Approximate values from a learned model for real and hypothetical materials (not simulated directly)

With ML-r2SCAN meta-GGA, we obtain for orthorhombic Cr<sub>12</sub>FeGa in No. 51 a plasma frequency of 1.81 eV.
With ML-r2SCAN meta-GGA, we obtain for orthorhombic CaPt<sub>2</sub>Si in No. 42 a plasma frequency of 2.92 eV.
With ML-r²SCAN+rVV10, we obtain for monoclinic Hf<sub>6</sub>As<sub>2</sub>S in No. 12 a plasma frequency of 3.06 eV.
Calculations on tetragonal Zn<sub>2</sub>Ru<sub>2</sub>SnGe in No. 99 with ML-r2SCAN meta-GGA yield a plasma frequency of 2.57 eV.
With ML-r2SCAN meta-GGA, we obtain for orthorhombic Y<sub>3</sub>Pt<sub>2</sub>Si<sub>3</sub> in No. 63 a plasma frequency of 2.76 eV.
With ML-r2SCAN meta-GGA, we obtain for Zr8C4OMo3 in R-3m a plasma frequency of 3.04 eV.
With ML-r2SCAN meta-GGA, we obtain for ScNiPtGa in P-6m2 a plasma frequency of 4.66 eV.
Calculations on orthorhombic Ba<sub>3</sub>Ca<sub>3</sub>Cu<sub>8</sub> in No. 71 with ML-r2SCAN meta-GGA yield a plasma frequency of 3.06 eV.
Calculations on cubic YScLaAl in No. 216 with ML-r2SCAN meta-GGA yield a plasma frequency of 2.84 eV.
Calculations on monoclinic Y<sub>13</sub>Mg<sub>2</sub>Zn<sub>2</sub>Ga<sub>4</sub>Au in No. 8 with ML-r2SCAN meta-GGA yield a plasma frequency of 1.37 eV.
Calculations on Ba8BAgAu2 in P2/m with ML-r2SCAN meta-GGA yield a plasma frequency of 1.57 eV.
Calculations on HfNb2P in P4/mmm with ML-r2SCAN meta-GGA yield a plasma frequency of 4.62 eV.
Calculations on tetragonal Sc<sub>2</sub>VNi<sub>9</sub> in No. 123 with ML-r2SCAN meta-GGA yield a plasma frequency of 2.61 eV.
With ML-r2SCAN meta-GGA, we obtain for triclinic MgNiGe<sub>3</sub> in No. 1 a plasma frequency of 3.98 eV.
Calculations on LaY3In8CoMo3 in Pmma with ML-r2SCAN meta-GGA yield a plasma frequency of 2.27 eV.
With ML-r2SCAN meta-GGA, we obtain for hexagonal UPtCu in No. 189 a plasma frequency of 2.08 eV.
With ML-r2SCAN meta-GGA, we obtain for rhombohedral Au<sub>5</sub>Sb<sub>7</sub> in No. 166 a plasma frequency of 5.85 eV.
With ML-r2SCAN meta-GGA, we obtain for orthorhombic Cu2 O4 Pd1 Pt1 in I222 a plasma frequency of 0.76 eV.
With ML-r2SCAN meta-GGA, we obtain for tetragonal Ca<sub>2</sub>RuSn<sub>8</sub> in No. 123 a plasma frequency of 3.32 eV.
Calculations on Bi5Mg4 in I4/mmm with ML-r2SCAN meta-GGA yield a plasma frequency of 5.55 eV.
Calculations on Gd2CuAgAs2O2 in P-3m1 with ML-r2SCAN meta-GGA yield a plasma frequency of 3.18 eV.
With ML-r2SCAN meta-GGA, we obtain for tetragonal Hf<sub>9</sub>In<sub>2</sub>Ga in No. 123 a plasma frequency of 3.22 eV.
Calculations on cubic BaNi<sub>4</sub>Si<sub>12</sub> in No. 204 with ML-r2SCAN meta-GGA yield a plasma frequency of 3.83 eV.
Calculations on Li2In2Ni2Ir in I4mm with ML-r2SCAN meta-GGA yield a plasma frequency of 4.45 eV.